Estimates for ideal, clean interfaces

* V3Si(110) (Pm-3n)/LaAlO3(110) (Pm-3m) stack: surrogate r²SCAN+rVV10 (remark: this method failed a lab check: work of separation) work of separation per unit area 2.43 J/m2